Estimates for ideal, clean interfaces

Calculations on Pm-3m MgPd(100) on Pnma PbBr2(100) with surrogate r2SCAN+rVV10 (remark: this method failed a lab check: work of separation) yield a work of separation of 0.77 J/m².